Within ML-r²SCAN+rVV10, Ba0.41Al0.32Hf0.27O1.43 glass (remark: a learned potential made the glass) is found to have a density (d) of 5.7 g/cm3.